Surrogate-model predictions

| crystal | case | functional | remark | transition level above valence band (+2/+1) [eV] |
|---|---|---|---|---|
| diamond | N at a C site paired with a Cu interstitial | estimated HSE06 | shallow levels aren't counted | 0.94 |